Estimates for ideal, clean interfaces

ML-estimated r²SCAN+rVV10 predicts that a NiGe(101) (Pnma)/CaGeN₂(110) (I4̄2d) junction (remark: this method failed a lab check: work of separation) has a W_sep of 2.05 J/m^2.
ML-estimated r²SCAN+rVV10 predicts that a La₁₀Si₈O₃(101̄0) (P6/mmm)/NbB(001) (Cmcm) junction has a W_sep of 2.97 J/m^2.